ML-r²SCAN gives Al3GaFe3Ni4 [R-3m] an optical reflectivity R at 633 nm of 52.6 %.
ML-r2SCAN+rVV10 gives YLa₅Sb₆ (yttrium lanthanum antimonide) [C2/m] an optical reflectivity R at 633 nm of 36.6 %.
ML-r²SCAN predicts that intermetallic NaHg [Pm3̄m] has an optical reflectivity R at 633 nm of 89.6 %.
ML-r²SCAN gives CaScMg2Pd4 [R-3m] an optical reflectivity R at 633 nm of 61.5 %.
ML-r²SCAN gives intermetallic Y₂Au₅Zn₅ [P1] an optical reflectivity R at 633 nm of 65.6 %.
ML-r²SCAN predicts that Ta₆HfC₃S₆ [C2/m] has an optical reflectivity R at 633 nm of 43.5 %.
ML-r²SCAN gives Pd5GeTi [P4/mmm] an optical reflectivity R at 633 nm of 64.3 %.
ML-r²SCAN predicts that Rh₁₂Ir₃Ag₃CuFe₁₅Y₆ [R3̄] has an optical reflectivity R at 633 nm of 58.7 %.
ML-r2SCAN+rVV10 predicts that intermetallic YNiBi₂ [C2/m] has an optical reflectivity R at 633 nm of 51.2 %.
ML-r²SCAN predicts that Nd3Zn6In3Ag2Sn [R-3m] has an optical reflectivity R at 633 nm of 57.6 %.
ML-r²SCAN gives SnFe₂B₇N₆ [P6̄] an optical reflectivity R at 633 nm of 27.4 %.
ML-r²SCAN predicts that La2Hf4Al4Fe3Rh [P-4m2] has an optical reflectivity R at 633 nm of 52.6 %.